Surrogate-model predictions

When interstitial Li beside F substituting for O in cubic Sc2O3 [Ia-3] is calculated with ML-estimated HSE06 (remark: shallow levels aren't counted), the +2/0 level, VBM-referenced is 4.84 eV.
We ran ML-estimated HSE06 on the 1NN complex of one S atom in place of a host Ge atom with substitutional Te on the Ge site in germanium (remark: shallow levels aren't counted) and found that its thermodynamic +2/0 level above the valence band is 0.65 eV.